Machine-learning estimates, not calculations

{"compound": "Fm-3m Au(110) on R-3m MoB2(10-14)", "method": "surrogate r²SCAN+rVV10", "work of separation per unit area [J m⁻²]": 2.5}